Estimated by a model fitted to DFT

| Compound | Method | Work of separation per unit area [J m⁻²] |
|---|---|---|
| I4/mmm TaNi2(001) on Im-3m W(110) | surrogate r²SCAN+rVV10 | 5.03 |
| Pm-3m TbMg(100) on C2/m NbSb2(20-1) | surrogate r²SCAN+rVV10 | 2.57 |
| AlF3(10-14) (R-3c) with a Ba2OTe(001) (P4/nmm) overlayer | surrogate r²SCAN+rVV10 | 0.4 |
| CrB4(100) (Pnnm) with a W2C(010) (Pbcn) overlayer | surrogate r²SCAN+rVV10 | 5.45 |
| R3m KNO3(11-20) on P-3m1 MgO2H2(0001) | surrogate r²SCAN+rVV10 | 0.3 |
| AlGaAs2(100) (P-4m2) [zincblende (110)] with a Cu3TaSe4(110) (P-43m) overlayer | surrogate r²SCAN+rVV10 | 0.83 |
| Ta3N5(110) (Cmcm) with a Zn2PN3(100) (Cmc21) overlayer | surrogate r²SCAN+rVV10 | 1.56 |
| Pd5B2(100) (C2/c) with a Ni(111) (Fm-3m) overlayer | surrogate r²SCAN+rVV10 | 3.56 |